Surrogate-model predictions (not calculations)

formula; symmetry; system; method; result
LiSrCeS3 (lithium strontium cerium sulfide); P21/c; -; ML-r²SCAN; mean lattice thermal conductivity with one isotope of each element at 300 K by the Boltzmann equation in r2SCAN 2.5 W/(m K)
PtGe2Te2S2; C2/m; T/K = 300; ML-r2SCAN+rVV10; isotopically pure lattice thermal conductivity 11 W/(m K)